A fitted model's guesses for real and hypothetical materials (not calculations):

With ML-HSE06 hybrid DFT, we obtain for carbon replacing oxygen (C_O) in orthorhombic Ge2ON2 (space group #36) (remark: further charges may be stable) an E(0/-) - E_VBM of 3.54 eV.

Calculations on nitrogen replacing selenium (N_Se) in trigonal Bi2Ca2Se5 (space group #164) with ML-r²SCAN+rVV10 with HSE06 band edges (remark: further charges may be stable) yield an E(0/-) - E_VBM of 0.02 eV.

With ML-DD-RSH-CAM, we obtain for tungsten replacing arsenic (W_As) in monoclinic SnZnSbAs (space group #9) (remark: further charges may be stable) an E(0/-) - E_VBM of 0.22 eV.

Calculations on N on Se's site in GaSe (space group P63/mmc) with ML-HSE06 hybrid DFT (remark: further charges may be stable) yield an E(0/-) - E_VBM of 0.24 eV.

Calculations on nitrogen replacing oxygen (N_O) in orthorhombic ZrMgO3 (space group #62) with ML-r²SCAN with HSE06 band edges (remark: further charges may be stable) yield an E(0/-) - E_VBM of 2.08 eV.

With ML-HSE06 hybrid DFT, we obtain for arsenic replacing sulfur (As_S) in orthorhombic HfP2S6 (space group #43) (remark: further charges may be stable) an E(0/-) - E_VBM of 1.81 eV.

With ML-r²SCAN with HSE06 band edges, we obtain for Pr on La's site in BaLa2PtO5 (space group P4/mbm) (remark: further charges may be stable; 4f levels left out) an E(0/-) - E_VBM of 3.18 eV.

With ML-HSE06 hybrid DFT, we obtain for N on O's site in Y3ScO6 (space group R-3) (remark: further charges may be stable) an E(0/-) - E_VBM of 2.39 eV.

Calculations on nitrogen replacing selenium (N_Se) in orthorhombic TaBSe4 (space group #35) with ML-r²SCAN+rVV10 with HSE06 band edges (remark: further charges may be stable) yield an E(0/-) - E_VBM of 0.33 eV.

With ML-HSE06 hybrid DFT, we obtain for lithium replacing cadmium (Li_Cd) in cubic ordered Cd0.25Zn0.75Te (space group #215) (remark: further charges may be stable) an E(0/-) - E_VBM of 0.07 eV.

With ML-r²SCAN with HSE06 band edges, we obtain for arsenic replacing tellurium (As_Te) in orthorhombic TeO2 (space group #19) (remark: further charges may be stable) an E(0/-) - E_VBM of 1.25 eV.

Calculations on V on Na's site in Cu2FeNaSe4 (space group P21) with ML-r²SCAN with HSE06 band edges (remark: further charges may be stable) yield an E(0/-) - E_VBM of 1.00 eV.